This document contains no calculations or measurements, only machine-learned estimates of what each named method would give. Some random noise has been added.

According to ML-estimated r2SCAN, the segregation energy (final minus initial energy as the dopant leaves the semiconductor interior for the best interface site) for the N_i defect at the TaGe2/Si(001) interface (remark: an idealized interface) equals about -2.0 eV.
Applied to interstitial Cl at the plane of contact between WB2 and Si(111) (remark: an idealized interface), ML-estimated r2SCAN gives the bulk-to-interface segregation energy as about -2.8 eV.
The ML-estimated r2SCAN data give the bulk-to-interface transfer energy (dopant energy at the best interface site minus that in the semiconductor) for the Hf_i defect at the interface that Si(001) forms with Pt2Ge (remark: an idealized interface) as -3.0 eV.
If ML-estimated r2SCAN is used for one S atom in place of a host Ge atom at the Ge(110) face beneath a layer of TaC (remark: an idealized interface), the resulting segregation energy (minimum dopant energy over interface sites minus its energy within the semiconductor) is -3.18 eV.
For the segregation energy (negative when the best interface site is more stable than a site inside the semiconductor) of the H interstitial at the interface between Ta3Sn (relaxed from COD 4123983) and Si(110) (remark: an idealized interface), ML-estimated r2SCAN yields -0.9 eV.
